# Estimates from a network trained on simulations for known or invented materials

ML-HSE06 with spin–orbit coupling gives MgSe0.8125Te0.1875/In0.3125Al0.6875As on InP(001) (remark: this method failed a lab check) an E_c(second layer) - E_c(first layer) of -0.2 eV. ML-HSE predicts that a vacancy on the hydrogen sublattice (VH) in triclinic Ge20H14O2 (P-1, triclinic) (remark: further charges may be stable) has a (0/-1) charge transition level above the VBM of 0.9 eV. ML-r2SCAN+U predicts that monoclinic Ba3HfMnVO9(101) surface (P21, monoclinic) has an ionisation energy of 3.9 eV. ML-r2SCAN+rVV10 predicts that monoclinic Np2Tl3CuBr12Cl2 (Cm, monoclinic) has a hole effective mass of 4 mₑ. ML-r2SCAN+rVV10 predicts that orthorhombic RbCdBr3 (Pnma, orthorhombic) has a hole effective mass of 3.0 mₑ. ML-r²SCAN gives rhombohedral Zn12Au6Sn(0001) surface (R-3, rhombohedral) a workfunction of 4.4 eV. an ML model of a dielectric-dependent hybrid with spin–orbit coupling predicts that the KTaO3/SrZrO3 heterojunction, (001) orientation, at the in-plane lattice constant of Ba0.5Pb0.5Zr0.5Ti0.5O3 (remark: this method failed a lab check) has an E_c(second layer) - E_c(first layer) of 1.8 eV. ML-r²SCAN gives cubic Be6HfS8 (Fm-3m, cubic) a hole effective mass of 0.7 mₑ. ML-DD-r2SCANH with spin-orbit coupling gives Ca2AlSbO6 (Fm-3m) a predicted band gap of 6.4 eV. ML-r²SCAN gives cubic Cs2AgYI6(111) surface (Fm-3m, cubic) a surface energy γ of 0.1 J/m^2. ML-r2SCAN+rVV10 gives amorphous Ta0.52Nb0.48O2.5 (remark: a learned potential made the glass) an E of 76 GPa. ML-r²SCAN predicts that monoclinic Ta6N5(10-1) surface (C2/m, monoclinic) has a surface energy γ of 1.8 J/m^2. ML-r2SCAN+rVV10 gives the SnO(001)/TiAl(101) interface (remark: this method failed a lab check) a W_sep of 1.1 J/m^2. ML-GGA-PBEsol predicts that orthorhombic Zr2Pt2H (Cmce, orthorhombic) has a G-modulus of 48 GPa. ML-r²SCAN gives orthorhombic Mg2Pt2Mn (Aea2, orthorhombic) an ω_p of 4.1 eV. ML-r2SCAN+rVV10 gives amorphous Ge0.38Si0.16Se0.46 (remark: a learned potential made the glass) an E of 33 GPa.